Estimated by a model fitted to DFT

ML-HSE06 hybrid DFT gives I on O's site next to Ta on Zr's site in monoclinic ZrO2 (P21/c) (remark: shallow levels aren't counted) a (+1/0) defect level above the top of the valence band of 4.52 eV.